Output of a DFT surrogate for materials that may not exist (not simulated directly)

When As on the Ge site (As$_{Ge}$) in ZnAg$_2$GeTe$_4$ [I-42m, no. 121] (growth conditions most conducive to defect formation) is calculated with ML-r2SCAN+rVV10 with HSE06 band edges (remark: further charges may be stable), the E$_f$(q = +1, E$_F$ = E$_{VBM}$) is 0.82 eV.

We ran ML-r2SCAN+rVV10 shifted to the HSE06 gap on the rubidium cadmium zinc oxide Rb$_2$CdZn$_5$O$_7$ [Pmn2$_1$, no. 31] and found that its predicted optical absorption onset relative to E$_g$ is 0.019 eV.